melt-quenched amorphous Si₀.₅₄Ca₀.₄₆OxNy (N/(N+O) = 0.62) was studied in ML-DFT-r2SCAN (remark: a learned potential made the glass), where its static relative permittivity ε_r equals 11.6.

A Ge dopant on a Sb site in PdYSb [F4̄3m] (in the growth that favours it most) was studied in ML-r2SCAN with HSE06 band edges (remark: further charges may be stable), where its defect formation energy at mid-gap equals 0.14 eV.

Within ML-HSE06+SOC, an In₀.₈₇₅Ga₀.₁₂₅As/In₀.₄₃₇₅Ga₀.₅₆₂₅As₀.₈₁₂₅P₀.₁₈₇₅ heterostructure, pseudomorphic on GaAs(110) (remark: this method failed a lab check) is found to have a conduction band offset (In₀.₄₃₇₅Ga₀.₅₆₂₅As₀.₈₁₂₅P₀.₁₈₇₅ relative to In₀.₈₇₅Ga₀.₁₂₅As) of 0.34 eV.

Within ML-r2SCAN+rVV10 with HSE06 band edges, Zn(0001) on MgCO3(10−14) (calcite structure) is found to have an electron injection barrier of 2.54 eV.

Within ML-r2SCAN+rVV10, NpAsTe [P4/nmm] is found to have a bulk modulus B of 67 GPa.

Within ML-r2SCAN+rVV10 with HSE06 band edges, a film of In(101) on Si₃N₄(0001) (β-silicon nitride type) is found to have an electron injection barrier of 3.68 eV.

a hexagonal MoS₂(0001)/scheelite-type CaWO₄(001) stack was studied in ML-r2SCAN+rVV10 with HSE06 band edges, where its valence band offset (MoS₂ relative to CaWO₄) equals 2.88 eV.

Within ML-r2SCAN+rVV10 with HSE06 band edges, tetragonal SrCu₂O₂(100) covered by CrSi2-type NbGe₂(101̄0) (remark: this method failed a lab check) is found to have an electron injection barrier of 1.30 eV.

BL TiVS₄ was studied in ML-r2SCAN+rVV10 (remark: this method failed a lab check), where its reversible work of separation per unit interface area equals 0.345 J/m^2.

LaTeSbO₆ [Cc] (at 300 K) was studied in ML-r2SCAN+U, where its lattice thermal conductivity κ_l in the absence of isotopic disorder equals 3.01 W/m-K.

the crystalline ScTiN₂/a-Al₂O₃ interface was studied in ML-DFT-r2SCAN (remark: a learned potential made the glass; this method failed a lab check), where its eWF equals 3.41 eV.

Within ML-r2SCAN+rVV10, cubic YSe(100) grown on rhombohedral La₄Ti₃O₁₂(101̄4) (remark: this method failed a lab check) is found to have a work of separation (WoS) of 1.20 J/m^2.

Within ML-r2SCAN+rVV10, cubic SrTiO₃(100) grown on cubic K₂Se(110), fit 2 (remark: this method failed a lab check) is found to have a work of separation (WoS) of 0.72 J/m^2.

Within ML-r2SCAN+D3, melt-quenched amorphous Ga₉Ge₂₁S₆₀Se₁₀ (remark: a learned potential made the glass) is found to have an estimated E_gap (excl. tail states) of 2.07 eV.

Within ML-r2SCAN+rVV10, NbMnSeS₃ [P2₁3] is found to have an E_form of -0.94 eV atom⁻¹.

Within ML-r2SCAN+rVV10 with HSE06 band edges, a Ni dopant on a W site in WSe₂ (tungsten(IV) selenide) [P6₃/mmc] (remark: further charges may be stable) is found to have a (-1/0) acceptor level above the valence band of 0.75 eV.